1. Rh in Pd at 700 K: ML-DFT-r2SCAN grain-boundary segregation free energy ΔG_seg -0.11 eV
2. NaCu3O2 (space group Ibam), (110) surface: ML-DFT-r2SCAN ionisation energy 3.83 eV